At the ML-r2SCAN+rVV10 level, amorphous Te0.75Sn0.19Se0.06 (remark: a learned potential made the glass) shows an E of 21.9 GPa.
According to ML-r²SCAN, amorphous Zr41B19Cu40 (remark: a learned potential made the glass; the modulus is about 15% above a fully relaxed glass's) has an E of 102 GPa.
According to ML-r2SCAN+rVV10, amorphous Zr63Nb19Al10Sc8 oxynitride with 32% N (remark: a learned potential made the glass) has an E of 146 GPa.
At the ML-r2SCAN+rVV10 level, amorphous Si0.71Al0.18B0.11O1.86 (remark: a learned potential made the glass) shows an E of 66 GPa.
At the ML-r2SCAN+rVV10 level, amorphous Ti41Ca24K23Si12 oxide (remark: a learned potential made the glass) shows an E of 62 GPa.
According to ML-r2SCAN+rVV10, amorphous Ti0.78Ta0.14Si0.04La0.04Ox (remark: a learned potential made the glass) has an E of 113 GPa.
According to ML-r2SCAN+rVV10, amorphous SiH (atomic ratio Si:H = 76:24, 2.191 g/cc) (remark: a learned potential made the glass) has an E of 91 GPa.
At the ML-r2SCAN+rVV10 level, amorphous Hf0.42Mg0.42B0.16O1.5 (remark: a learned potential made the glass) shows an E of 130 GPa.
According to ML-r2SCAN+rVV10, amorphous Te49Si40La11 oxide (remark: a learned potential made the glass) has an E of 52.7 GPa.
According to ML-r2SCAN+rVV10, amorphous K71Mo29 oxynitride with 22% N (remark: a learned potential made the glass) has an E of 29.6 GPa.
According to ML-r2SCAN+rVV10, amorphous Ti74Y26 oxide (remark: a learned potential made the glass) has an E of 123 GPa.
According to ML-r2SCAN+rVV10, amorphous Te0.75Hf0.2Cu0.05 (remark: a learned potential made the glass) has an E of 26.7 GPa.
At the ML-r2SCAN+rVV10 level, amorphous B63Ca20P17 oxide (remark: a learned potential made the glass) shows an E of 51.7 GPa.
At the ML-r2SCAN+rVV10 level, amorphous Te0.47Sb0.38As0.15 (remark: a learned potential made the glass) shows an E of 22.1 GPa.
At the ML-r2SCAN+rVV10 level, amorphous B0.63Sb0.37 (remark: a learned potential made the glass) shows an E of 85 GPa.
At the ML-r2SCAN+rVV10 level, amorphous La0.49Zr0.35Ti0.09In0.07O1.72 (remark: a learned potential made the glass) shows an E of 100 GPa.